# Predictions of a model fitted to DFT for known or invented materials (not calculations)

Task: estimate the ML-r2SCAN result for a neutral vacant oxygen site (Va_O) in monoclinic Ni9Au2O13 (space group Pm, No. 6) (O-rich).
Answer: E_form 1.50 eV

Task: estimate the ML-r2SCAN result for a neutral vacant chlorine site (Va_Cl) in monoclinic HoCrO4Cl (space group C2/m, No. 12) (Cl-rich).
Answer: E_form 2.16 eV

Task: estimate the ML-r2SCAN result for a neutral vacant carbon site (Va_C) in cubic Nb4C3 (space group Pm-3m, No. 221) (C-rich).
Answer: E_form 0.74 eV

Task: estimate the ML-r2SCAN+rVV10 result for a neutral vacant aluminum site (Va_Al) in tetragonal ordered AlSb0.5P0.5 (space group P-4m2, No. 115) (Al-rich).
Answer: E_form 3.33 eV

Q: What does ML-r2SCAN give for a neutral Sr vacancy in Sr2RhO4 (space group I41/acd) (Sr-rich)?
A: The E_form is 7.25 eV.

Q: What does ML-r2SCAN give for a neutral Cu vacancy in Mn4CuGaC2 (space group P-6m2) (Cu-rich)?
A: The E_form is 0.86 eV.

Task: estimate the ML-r2SCAN result for a neutral Ca vacancy in Ba2CaPd3O6 (space group Fmmm) (Ca-rich).
Answer: E_form 7.02 eV

Task: estimate the ML-r2SCAN result for a neutral vacant sulfur site (Va_S) in rhombohedral antimony(III) sulfide (Sb2S3) (space group R-3m, No. 166) (S-rich).
Answer: E_form 1.31 eV